Estimates, from a fitted model

compound | ML-estimated lattice constant c [Å]
Te0.08Se0.92 [P3121]: 6.23
trigonal CaAg₂GeS₄ [P3₂]: 7.74